Estimates, from a fitted model

Each compound, then its ML-estimated band gap [eV]
Sn2YOsO6 = 1.36
GaAgGe2.3Si0.7Se8 = 2.15
LiGa3Sb2Se10 = 1.75
Cs3Hf1.25Zr0.75P5S18 = 2.67
BaTe0.1S0.9 = 3.49
Gd4GaSbO9 = 4.24
Ag3AsO3 = 2.48
Ca5Co2S3F15 = 3.69
Hg5Ga2S8 = 1.84
Sr3Ru0.4Ir1.6O7 = 0.24
HfZnTe2 = 0.56
Ga8AsP7 = 2.12
Sn0.95Cu0.05Se2 = 1.09
MgGe0.8Si0.2O3 = 5.82
CaCuSF = 3.23
Er2HgSe4 = 1.30
PrAgCdP2 = 0.92
CdAs4 = 0.71
YbTlTe2 = 0.85
B0.85Ti0.15NiO3 (P63cm) = 2.28
ErMoB4 = 0.39
HfS1.99Se0.01 (P-3m1) = 1.95
Na3AlSe2.98O0.02 = 3.16
Si0.2Sn0.8Ir2S5 = 1.37
BaLaAgSe2.94Te0.06 = 2.18
Bi4S0.75ICl3O3.25 = 1.90
CdBiSeO = 0.99
ytterbium trihydride (YbH3) = 1.81
InAu2S4Br = 1.57
EuIrW2Se9 = 0.99
scandium(III) selenide (Sc2Se3) = 1.52
ZnAg2(PS3)2 = 2.65